Calculated results with some random noise added

A vacancy–H defect pair (V_O–H_i) in ferroelectric orthorhombic hafnium(IV) oxide was studied in approximate hybrid DFT (HSE06), where its pairing energy (Fermi level at the host's own trapped hole's level, positive = bound) equals 0.36 eV.
A F–H defect pair (F_O–H_i) in ordered Hf0.5Zr0.5O2 (space group Pc) (ordered alloy phase) was studied in approximate hybrid DFT (HSE06), where its (0/−2) charge transition level above the VBM equals 5.03 eV.
Interstitial Ge (Ge_i) diffusion in fluorite-type calcium difluoride (q=0) was studied in approximate DFT (r2SCAN), where its 3D migration energy barrier E_m equals 1.04 eV.
A C–C defect pair (C_Si–C_Si) in alpha-quartz silicon(IV) oxide was studied in approximate hybrid DFT (HSE06) (remark: the host may rearrange around C_Si–C_Si(-1); the host may rearrange around C_Si–C_Si(-2); some electrons of C_Si–C_Si(-2) may be the host's own), where its (−1/−2) charge transition level above the VBM equals 6.64 eV.
An O–Si defect pair (O_N–Si_N) in beta-trisilicon tetranitride was studied in approximate hybrid DFT (HSE06) (remark: the host may rearrange around O_N(-1)), where its pairing energy (O_N′ + Si_N′ → (O_N–Si_N)′′, positive = bound) equals 0.43 eV.
Within approximate hybrid DFT (HSE06), Sr on Zr's site next to interstitial H in monoclinic ZrO2 (space group P21/c) (remark: the host may rearrange around Sr_Zr–H_i(+1)) is found to have a (+1/−1) charge transition level above the VBM of 1.39 eV.
Interstitial Pt (Pt_i) diffusion in rhombohedral lanthanum aluminium oxide (q=+2) was studied in approximate hybrid DFT (HSE06), where its 3D migration energy barrier E_m equals 3.55 eV.
Ge on Si's site next to interstitial C in 4H-SiC (space group P63mc) was studied in approximate hybrid DFT (HSE06), where its pairing energy (Ge_Si^× + C_i^× → (Ge_Si–C_i)^×, positive = bound) equals -0.11 eV.
Within approximate hybrid DFT (HSE06), interstitial Li (Li_i) diffusion in zinc blende boron nitride (q=+1) is found to have a 3D migration energy barrier E_m of 1.98 eV.
An Al–N defect pair (Al_Ga–N_O) in indium gallium zinc oxide (space group P2/m) (ordered alloy phase) was studied in approximate hybrid DFT (HSE06), where its pairing energy (Fermi energy at mid-gap, positive = bound) equals -0.18 eV.
Within approximate hybrid DFT (HSE06), F on S's site next to Ti on Mo's site in 2H-MoS2 (space group P63/mmc) is found to have a (0/−1) charge transition level above the VBM of 0.06 eV.
Sn on Ga's site next to Zr on Ga's site in beta-Ga2O3 (space group C2/m) was studied in approximate hybrid DFT (HSE06), where its pairing energy (neutral pair from neutral constituents, positive = bound) equals -0.5 eV.
Si migration by the interstitial mechanism in Cu2O (space group Pn-3m) (cuprite, charge 0) was studied in approximate DFT (r2SCAN) (remark: The search reached its limit of time before it had tried every likely hop, so a lower path is likelier than usual; The lowest form's or the saddle's largest moves, in the smaller cell and then in HSE06, add up to over 0.8 Å, so HSE06's value is less sure), where its 3D migration energy barrier E_m equals 2.56 eV.
A N–vacancy defect pair (N_O–V_O) in hexagonal lanthanum sesquioxide was studied in approximate hybrid DFT (HSE06) (remark: a level of N_O–v_O may be missing), where its (−1/−2) charge transition level above the VBM equals 4.94 eV.
V_Cu-mediated W_Cu diffusion in copper was studied in approximate DFT (r2SCAN), where its 3D migration energy barrier E_m equals 1.23 eV.
A B–vacancy defect pair (B_Mg–V_O) in magnesium monoxide was studied in approximate hybrid DFT (HSE06) (remark: B_Mg–v_O can rearrange into a lower defect), where its pairing energy (neutral pair from neutral constituents, positive = bound) equals 0.67 eV.
Within approximate DFT (r2SCAN), interstitial Ge (Ge_i) diffusion in zircon-type ZrSiO4 (q=0) is found to have a barrier to migration in the [0 0 1] direction of 0.76 eV.
Sn migration by the vacancy mechanism in ZnSe (space group F-43m) (zinc-blende, on Zn's site, paired with a vacancy of Zn, charge 0) was studied in approximate DFT (r2SCAN), where its 3D migration energy barrier E_m equals 1.28 eV.
Within approximate DFT (r2SCAN), P migration by the interstitial mechanism in GeO2 (space group P42/mnm) (rutile, charge +5) (remark: r2SCAN's barrier changed by +0.40 eV from the smaller supercell to the larger, so it may not be converged in the cell's size) is found to have a barrier to migration in the [0 0 1] direction of 1.8 eV.
Within approximate hybrid DFT (HSE06), a P–vacancy defect pair (P_Te–V_Zn) in zinc telluride (remark: P_Te–v_Zn can rearrange into a lower defect) is found to have a (−2/−3) charge transition level above the VBM of 1.39 eV.
Within approximate DFT (r2SCAN), interstitial Fe (Fe_i) diffusion in bulk 2H-tungsten(IV) selenide (q=+1, unpaired electrons: 3) is found to have a ΔE_m for migration in the (0 0 1) plane of 0.25 eV.
Within approximate hybrid DFT (HSE06), F on N's site next to a vacancy of Ga in wurtzite GaN (space group P63mc) is found to have a pairing energy (neutral pair from neutral constituents, positive = bound) of 5.53 eV.
Within approximate hybrid DFT (HSE06), interstitial Cr (Cr_i) diffusion in gallium monoarsenide (q=+1, unpaired electrons: 5) is found to have a 3D migration energy barrier E_m of 0.12 eV.
Within approximate DFT (r2SCAN), interstitial W (W_i) diffusion in zircon-type hafnium(IV) silicate (q=+2, unpaired electrons: 2) is found to have a barrier to migration in the [0 0 1] direction of 0.86 eV.
An oxygen divacancy (V_O–V_O) in rutile (titanium(IV) oxide) was studied in approximate hybrid DFT (HSE06) (remark: sensitive to the host's soft mode), where its pairing energy (Fermi level at the host's own trapped electron's level, positive = bound) equals 0.15 eV.
A Sb–Sb defect pair (Sb_Ge–Sb_Ge) in germanium was studied in approximate hybrid DFT (HSE06), where its (+2/0) charge transition level above the VBM equals 0.5 eV.
Within approximate hybrid DFT (HSE06), a Mg–Sn defect pair (Mg_In–Sn_In) in indium monophosphide is found to have a pairing energy (neutral pair from neutral constituents, positive = bound) of 1.54 eV.
Within approximate hybrid DFT (HSE06), a N–Ni defect pair (N_Si–Ni_i) in elemental silicon (remark: the host may rearrange around N_Si–Ni_i(-1)) is found to have a pairing energy (Fermi energy at the conduction band edge, positive = bound) of 1.06 eV.
Within approximate hybrid DFT (HSE06), interstitial Mn (Mn_i) diffusion in zinc blende ZnS (q=+2, unpaired electrons: 5) is found to have a 3D migration energy barrier E_m of 0.6 eV.
Interstitial H (H_i) diffusion in rhombohedral yttrium oxide fluoride (q=+1) was studied in approximate DFT (r2SCAN), where its ΔE_m for migration in the (0 0 1) plane equals 0.06 eV.
A Cl–Hf defect pair (Cl_O–Hf_Al) in corundum (aluminum(III) oxide) was studied in approximate hybrid DFT (HSE06), where its pairing energy (Cl_O^• + Hf_Al^• → (Cl_O–Hf_Al)^••, positive = bound) equals -0.57 eV.
Ca on Al's site next to Ge on Al's site in wurtzite AlN (space group P63mc) was studied in approximate hybrid DFT (HSE06), where its pairing energy (Ca_Al^× + Ge_Al^• → (Ca_Al–Ge_Al)^•, positive = bound) equals 0.24 eV.